orthorhombic Ta8Co7Te8Rh (Amm2, No. 38), (011) facet / ML-r²SCAN / electron work function 4.24 eV
WN on CdSe(000-1) / ML-r2SCAN with HSE06 band edges (remark: this method failed a lab check) / n-type barrier height 0.23 eV
tetragonal Sr2BaNi2 intermetallic (P4/mbm, No. 127) / ML-r²SCAN / shear modulus 13.5 GPa
In3Se4I (C2) / ML-r2SCAN+rVV10 / shear modulus 11.7 GPa
monoclinic Si13As9 (P2/m, No. 10), V_As / ML-r2SCAN with HSE06 band edges (remark: further charges may be stable) / transition level ε(0/-1) measured from the VBM 0.60 eV
KLaCl4 (P4/mmm) / ML-r2SCAN+rVV10 / bulk modulus K 31.3 GPa
ZnS(110) [F-43m]/InF3(01-12) [R-3c] heterointerface / ML-r2SCAN+rVV10 with HSE06 band edges / valence band offset (film relative to the substrate) 4.08 eV
tetragonal AgBi5S8 (silver bismuth sulfide) (P-42m, No. 111) / ML-r²SCAN / bulk modulus K 37.5 GPa
amorphous zirconium germanium aluminum lutetium oxide (Zr0.43Ge0.39Al0.15Lu0.03O1.91) / ML-r²SCAN (remark: a learned potential made the glass) / total dielectric constant (electronic + ionic) 13.6
tetragonal LiGeBO4 (I-4, No. 82), Si_Ge / ML-HSE (remark: further charges may be stable) / transition level ε(0/-1) measured from the VBM 6.11 eV
Cs2PtCl6(100) [Fm-3m]/Ti5Te4(110) [I4/m] interface / ML-r2SCAN+rVV10 (remark: this method failed a lab check) / W_sep 0.25 J m⁻²
amorphous Te-Ge-Sb (14 at.% Ge and 14 at.% Sb, balance Te) / ML-r²SCAN (remark: a learned potential made the glass) / total dielectric constant (electronic + ionic) 36.5
interface between crystalline Ti3ZrC4 and a-HfO2, with 2 interfacial O atoms per nm² / ML-r²SCAN (remark: a learned potential made the glass) / W_sep (unrelaxed) 3.95 J m⁻²
orthorhombic LaGa intermetallic (Cmcm, No. 63), La–Ga antisite pair, charge: 0 / ML-r²SCAN / energy cost of swapping two nearby atoms 3.25 eV
trigonal HfGeBr6 (P-3, No. 147) / ML-vdW-DF-cx / estimated bandgap energy 2.40 eV
Co(0001)/YAlO3(100) / ML-r2SCAN+rVV10 (remark: this method failed a lab check) / W_sep 1.45 J m⁻²
In0.625Al0.0625Ga0.3125As/MgSTe (37.5% Te) heterojunction, coherently strained to (001)-oriented Al0.5Ga0.5Sb / ML-HSE06 with spin–orbit coupling (remark: this method failed a lab check) / valence band offset (first layer relative to the second layer) 1.00 eV
Ag(111)/SnSe monolayer junction / ML-r2SCAN+rVV10 / W_ad (unrelaxed) 0.88 J m⁻²
monoclinic C16H19OP (P21, No. 4) / ML-r2SCAN+rVV10 / hole effective mass m_p* 9.9 m₀
tetragonal YBa2MgIr intermetallic (P4/mmm, No. 123) / ML-r²SCAN / bare plasma frequency ω_pl 2.91 eV
RbLi7V8Zn8O32 (P-1) / ML-r²SCAN / hole effective mass m_p* 9.9 m₀
monoclinic Sr3As2S7 (C2/c, No. 15) / ML-r2SCAN+rVV10 / ΔE_f -1.33 eV atom⁻¹
rhombohedral LiLu2CuSe4 (lithium lutetium copper selenide) (R3m, No. 160) / ML-r2SCAN+rVV10 / bulk modulus K 59 GPa
tetragonal RaAu2S2 (radium gold sulfide) (I41/amd, No. 141) / ML-r2SCAN+rVV10 / direction-averaged coefficient of linear thermal expansion (CLTE) at room temperature 9.1 ppm/K
orthorhombic GaHgGeI (Pmma, No. 51), H_i / an ML model of the study of a defect (r2SCAN+rVV10, against HSE06's band edges) (remark: further charges may be stable) / defect formation enthalpy at mid-gap E_F under the growth conditions most favourable to the defect 1.31 eV
Cr(110)/NaF(001) / ML-r2SCAN+rVV10 with HSE06 band edges / n-type barrier height 3.02 eV
InTaO4(110) [P2/c]/CuGaS2(110) [I-42d] interface / ML-r2SCAN+rVV10 (remark: this method failed a lab check) / W_sep 1.15 J m⁻²
SrHfO3(101) [Pnma]/Al(100) [Fm-3m] interface / ML-r2SCAN+rVV10 (remark: this method failed a lab check) / W_sep 1.47 J m⁻²
SrNiGa3 (Cmcm) / ML-r²SCAN / intrinsic resistivity at 300 K 21.3 μΩ cm
Zn(0001)/MoSi2N4 monolayer junction / ML-r2SCAN+rVV10 with HSE06 band edges (remark: this method failed a lab check) / n-type barrier height 0.35 eV
interface between RuZr and a-HfSiO4 / ML-r²SCAN (remark: a learned potential made the glass; this method failed a lab check) / metal gate effective work function 3.97 eV
tetragonal ScZnCo4Pt16 intermetallic (I4/mmm, No. 139) / ML-r²SCAN / bulk modulus K 234 GPa